| Formula | Space group | Method | Reflectance (550 nm) [%] |
|---|---|---|---|
| Cr2Rh9Sn | P4/mmm | ML-DFT (r2SCAN) | 70.3 |
| Sr₂Ca₆IrAg | Fm-3m | ML-DFT (r2SCAN) | 58.1 |
| Y2BiN | P4/nmm | ML-r2SCAN+rVV10 | 36.3 |
| Mn₂Se | Cmcm | ML-r2SCAN+rVV10 | 40.1 |